# A fitted model's guesses for materials that may not exist (not calculations)

Calculations on CuGaInO$_4$ (space group P2$_1$/m) with ML-r2SCAN+U yield an electron effective mass of 1.10 m_e. Calculations on manganese hexafluorozirconate (MnZrF$_6$) (space group P$\bar{1}$) with ML-r2SCAN+U and HSE06 yield a static dielectric constant of 7.0. With ML-r2SCAN with HSE06's shift, we obtain for glassy TiAsTe (atomic ratio Ti:As:Te = 2:36:62) (remark: a learned potential made the glass; this method failed a lab check) a predicted Tauc gap of 0.68 eV. Calculations on tetragonal copper aluminum diselenide (101) deposited on tetragonal copper gallium sulfide (101) with ML-r2SCAN+rVV10 (remark: this method failed a lab check) yield a work of separation of 0.84 J/m².